# Approximate values from a learned model for known or invented materials (not first-principles results)

crystal & symmetry & theory & result \\
\hline
Ba$_2$CoSc$_8$ & C2/m, No. 12 & ML-r²SCAN & Drude plasma energy ħΩ_p 1.32 eV \\
Ni$_2$ScSi$_4$Ti & P4mm, No. 99 & ML-r²SCAN & Drude plasma energy ħΩ_p 3.67 eV \\
BaO$_2$Sc$_2$ & I4/mmm, No. 139 & ML-r2SCAN+rVV10 & Drude plasma energy ħΩ_p 1.92 eV \\
Ir$_3$Ru$_2$Si & Cmmm, No. 65 & ML-r²SCAN & Drude plasma energy ħΩ_p 5.23 eV \\
B$_2$LaOs & Pnma, No. 62 & ML-r²SCAN & Drude plasma energy ħΩ_p 1.77 eV \\
GaMgPt$_2$Sr & I$\bar{4}$m2, No. 119 & ML-r²SCAN & Drude plasma energy ħΩ_p 5.25 eV \\
Ni8CuGe2 & Immm & ML-r²SCAN & Drude plasma energy ħΩ_p 3.58 eV \\
La2Ni3As & Fmmm & ML-r²SCAN & Drude plasma energy ħΩ_p 2.11 eV \\
LaMg6Zn2 & P4/mmm & ML-r²SCAN & Drude plasma energy ħΩ_p 5.25 eV \\
CoMg$_4$Y$_9$ & P6$_3$/mmc, No. 194 & ML-r²SCAN & Drude plasma energy ħΩ_p 1.41 eV \\
Co$_3$Ho$_2$Zn$_9$ & Cmcm, No. 63 & ML-r²SCAN & Drude plasma energy ħΩ_p 2.89 eV \\
MgZr & P6$_3$/mmc, No. 194 & ML-r²SCAN & Drude plasma energy ħΩ_p 2.92 eV \\
Ni$_3$Rh$_9$Sn$_7$ & P4/nbm, No. 125 & ML-r²SCAN & Drude plasma energy ħΩ_p 2.97 eV \\
La$_4$SbTe$_3$ & Pm$\bar{3}$m, No. 221 & ML-r2SCAN+rVV10, from the Fermi surface & average plasma frequency 4.30 eV \\
Cu$_3$MgPt$_4$Sc & C2/m, No. 12 & ML-r²SCAN & Drude plasma energy ħΩ_p 4.87 eV \\
GeTe$_4$Yb$_2$ & P2$_1$/m, No. 11 & ML-r2SCAN+rVV10 & Drude plasma energy ħΩ_p 1.01 eV \\